Rough figures, taken from calculations and perturbed at random.

In this work, the ΔE (substituting for Si in bulk Si0.75Ge0.25, relative to the main interface site) for sulfur occupying germanium or silicon sites at the interface of silicon grown on (001)-oriented Si0.75Ge0.25 (1.66×10¹⁴ per cm²) (remark: the alloy is an ordered stand-in) at the approximate r2SCAN level is about 0.05 eV.
For Be in place of Ge or Si at the interface of Si on Si0.75Ge0.25(001) (1.66×10¹⁴ per cm²) (remark: the alloy is an ordered stand-in), the energy on the Ge site in the third Si0.75Ge0.25 atomic layer relative to the main interface site at the approximate r2SCAN level of theory is about 0.1 eV.
For the Si0.75Ge0.25/Si(001) heterostructure with an interfacial Ge or Si atom replaced by N (1.69×10¹⁴ per cm²) (remark: another sort of site lies lower; the alloy is an ordered stand-in; a nearly equal site gives another shift), approximate r2SCAN gives the ΔE vs. main interface site (Si site, Si interior) as about 0.1 eV.
If approximate HSE06 is used for substitutional N on the P site at the In0.5Al0.5P/In0.5Ga0.5P(001) interface (1.55×10¹⁴ per cm²), the resulting ΔE (substituting for P in bulk In0.5Ga0.5P, relative to the main interface site) is about 0.57 eV.
In approximate HSE06, the energy with respect to the main interfacial site when replacing Si in the first atomic layer of silicon associated with a substitutional Sn impurity (Ge or Si site) at the Ge-on-Si(001) interface (1.69×10¹⁴ per cm²) is about 0.01 eV.
Entry for interstitial F at the In0.5Ga0.5As/InP(001) interface (1.43×10¹⁴ per cm²): approximate r2SCAN E(interstitial in InP bulk) − E(main interface site) = about 0.17 eV.
In the case of H as an interstitial at the interface of In0.5Ga0.5P on GaAs(001) (1.56×10¹⁴ per cm²), the E(interstitial in In0.5Ga0.5P bulk) − E(main interface site) from approximate HSE06 is about -0.11 eV.
We consider Zn substituting for Ge or Si at the interface between Si0.5Ge0.5 and the Ge(001) substrate (1.55×10¹⁴ per cm²) (remark: the alloy is an ordered stand-in), for which the approximate r2SCAN energy change on moving the solute from the main interface site to a substitutional site in the 6th Ge atomic layer is -0.02 eV.
Result for substitutional Al on the Si site at the GaP/Si(001) interface (1.69×10¹⁴ per cm²), approximate HSE06 level, energy with respect to the main interfacial site when replacing Si in the first atomic layer of silicon: 0.00 eV.
Next is a substitutional Sn impurity (Ge or Si site) at the Ge-on-Si(001) interface (1.69×10¹⁴ per cm²), where approximate r2SCAN puts the energy change on moving the solute from the main interface site to a substitutional site in the 6th Si atomic layer at 0.1 eV.
